{"compound": "ordered YAgGe3Se1.5S6.5", "space_group": "Cc", "method": "ML-r2SCAN meta-GGA", "bandgap (r2SCAN, SOC not included) [eV]": 2.0}
{"compound": "ordered CsI0.25Br0.75", "space_group": "Cmmm", "method": "ML-r2SCAN meta-GGA", "bandgap (r2SCAN, SOC not included) [eV]": 4.6}